A fitted model's guesses for possibly hypothetical materials (not first-principles results)

Within ML-r2SCAN, glassy Ba0.95Al0.05O1.03 (remark: a learned potential made the glass) is found to have a low-frequency dielectric constant of 17.9.
A (110)-oriented surface of cubic GaNiAl2 in Fm-3m was studied in ML-r2SCAN, where its work function equals 4.44 eV.
the ZnSe0.3125Te0.6875/In0.625Al0.375As heterojunction (substrate: In0.625Al0.375As(001)) was studied in ML-HSE06 + SOC (remark: this method failed a lab check), where its Ev(first layer) - Ev(second layer) equals -0.01 eV.
Within ML-r²SCAN+rVV10, cubic Ba6ZrO8 in Fm-3m is found to have a heat of formation of -3.06 eV atom⁻¹.
Within ML-r2SCAN, the (010) surface of Ta2SiO7 in C2/c is found to have an ionisation energy of 7.90 eV.
Within ML-r2SCAN, La2Th4Al12GaNi2Ge9 in P4mm is found to have a plasma frequency of 2.96 eV.
Within ML-r²SCAN with HSE06 band edges, an aluminum dopant on a magnesium site (AlMg) in orthorhombic Mg2ZnSeS2 in Cmc2_1 (growth conditions giving the lowest defect formation energy) (remark: further charges may be stable) is found to have a formation energy ΔEf with the Fermi level at the center of the bandgap of -0.44 eV.
Within ML-RPBE, the (1-10) surface of Er5ZnCo3Te4Se6 in P1 is found to have a RPBE ΔE_ads(*O) of -0.27 eV.
Within ML-r2SCAN, NaSc2Se3 in P-3m1 is found to have a G-modulus of 36.0 GPa.
Within ML-r²SCAN+rVV10, a neutral Se vacancy in SnSe in Pnma (Se-rich) is found to have a formation energy E_f of 2.41 eV.
A (100)-oriented surface of orthorhombic V3Te in Cmc2_1 was studied in ML-r²SCAN+rVV10, where its work function equals 3.78 eV.
A (100)-oriented surface of tetragonal NaTiBO4 in I-4 was studied in an ML model of the study of adsorption in HSE06 (starting from r²SCAN's structures), where its HSE06 adsorption energy of H equals 0.41 eV.
Within ML-r2SCAN, tetragonal La4YAg in P4/mmm is found to have a plasma frequency of 3.09 eV.
glassy Se0.41Te0.38Ge0.21 was studied in an ML model of a learned potential, where its density equals 4.66 g/cm^3.
Within ML-r²SCAN+rVV10 with HSE06 band edges, the Sr(111)/WO3(001) (monoclinic tungsten trioxide type) interface is found to have an electron Schottky barrier of 0.05 eV.
Within ML-HSE06, orthorhombic LaHfTaO6 in Pna2_1 is found to have an ε_inf of 4.32.